TiCr5Pd6 (Immm, no. 71) by ML-r2SCAN → plasma frequency 2.57 eV
Ba4SrU3O12 (C2, no. 5) by ML-r2SCAN+U → shear modulus 47.0 GPa
1L-BiOI on an Ir(111) electrode by ML-r2SCAN+rVV10 with HSE06 band edges (remark: this method failed a lab check) → electron barrier -0.29 eV
HfAl2CrNi4 (Imm2) by ML-r2SCAN → plasma frequency 2.48 eV